Estimated by a model fitted to DFT

baddeleyite (ZrO2), complex of a Ba_Zr substitution and a Hf atom occupying a Zr site; ML-HSE06 (remark: shallow levels aren't counted); ε(0/-2) − E_V 1.59 eV
α-Al2O3, Mn on the Al sublattice directly beside the Br_O substitutional defect; surrogate HSE06; fixed-charge binding energy for Br_O(-1) + Mn_Al(-2) → Br_O–Mn_Al(-3) 0.74 eV